Machine-learning estimates, not calculations

When In (101) with a V3Sb (110) overlayer is calculated with ML-r²SCAN+rVV10, the work of separation W_sep is 3.3 J/m^2.

We ran ML-r²SCAN+rVV10 on LaRu2 (100) with a Hf2Ge (101) overlayer and found that its work of separation W_sep is 3.5 J/m^2.